# Learned estimates of DFT results for real and hypothetical materials (not simulated directly)

Formula	Symmetry	Functional	Reflectance at 650 nm [%]
Sr2CaPdPt6H2	R-3m	ML-r²SCAN	59.0
Au$_{3}$Ag$_{2}$Ba	No. 63	ML-r²SCAN	62.3
Ce5Ag2Sb	I4/mcm	ML-r²SCAN	55.9
Sc$_{4}$Ge$_{2}$SbS	No. 10	ML-r²SCAN+rVV10	42.9
AgMg$_{11}$Ca	No. 12	ML-r²SCAN	82.6
Ag$_{2}$RhLa$_{8}$	No. 12	ML-r²SCAN	66.1
Ta4Hf3Mo4	C2/m	ML-r²SCAN	56.5
Ti5SiB2	I4/mcm	ML-r²SCAN	48.7
SrSc2Ga2	P21/m	ML-r²SCAN	51.7
Ti$_{6}$P$_{3}$Se$_{2}$S	No. 35	ML-r²SCAN	53.3
Ag$_{2}$RhSc$_{8}$	No. 119	ML-r²SCAN	52.6
TiWB$_{2}$	No. 38	ML-r²SCAN	54.9
Pd$_{6}$FeLi$_{5}$	No. 71	ML-r²SCAN	62.9
Zn$_{15}$Ti$_{2}$Si$_{7}$	No. 194	ML-r²SCAN	61.9
Ba$_{3}$AgS$_{3}$	No. 148	ML-r²SCAN	11.7
Au$_{5}$MoAl$_{2}$Sc$_{4}$	No. 189	ML-r²SCAN	55.5
Au$_{3}$PdSr$_{4}$	No. 25	ML-r²SCAN	48.1
Ca2Ga3Al2	C2/m	ML-r²SCAN	60.4
Y2Ca3PtAs4	P-6m2	ML-r²SCAN	36.1
Ac3La2Fe10	Imma	ML-r²SCAN	56.4
PrEr$_{2}$Ge$_{4}$As$_{2}$Ir$_{3}$	No. 164	ML-r²SCAN	44.9
HfW6Bi	Pm-3	ML-r²SCAN	57.5
AgCaAs	No. 187	ML-r²SCAN+rVV10	40.0
ScGePt4Si2	Amm2	ML-r²SCAN	47.3